Surrogate-model predictions for known or invented materials (not simulated directly).

Formula; Space group; Theory; Remark; Result
B₇Nb₆O₂₁(0001) surface; R3̄, rhombohedral; ML-RPBE; -; E_ad of Cl using RPBE -1.4 eV
non-crystalline Y₂O₃-MgO-Ta₂O₅ (molar ratio 58.9:38.7:2.4); -; ML-r2SCAN+rVV10; a learned potential made the glass; energy of formation from the elements -3.6 eV/atom
Ti(112̄0)/1L-PdSe₂ junction; -; ML-r2SCAN+rVV10; -; work of separation without relaxation 6.8 J m⁻²
Ca₄Al₆O₁₃(100) (I4̄3m)/Ga₂AsP(100) (P4̄m2) [zincblende (110)] heterojunction; -; ML-r2SCAN+rVV10 with HSE06 band edges; -; valence band offset of the film with respect to the substrate -2.6 eV